Crystal & Symmetry & System & Theory & Lattice thermal conductivity in 100 nm grains [W/(m K)] \\
\hline
NaMg$_2$F$_5$ & Cmcm & 300 K & ML-r2SCAN meta-GGA & 3.16 \\
K3Mg16Cd2As13 & C2 & at 300 K & ML-r2SCAN meta-GGA & 0.79 \\
ZnFePO4 & Imma & at 300 K & ML-r2SCAN+U & 4.4 \\
RaP$_2$O$_6$ & P3m1 & 300 K & ML-r2SCAN meta-GGA & 1.55 \\
tripotassium phosphate (K$_3$PO$_4$) & P6$_3$ & 300 K & ML-r2SCAN meta-GGA & 0.87 \\
Mg2HgI6 & Pnnm & at 300 K & ML-r2SCAN meta-GGA & 0.46 \\
AgCd$_2$AlSe$_4$ & Cm & 300 K & ML-r2SCAN meta-GGA & 0.60 \\
defect chalcopyrite magnesium gallium selenide & - & 300 K & ML-r2SCAN meta-GGA & 3.60 \\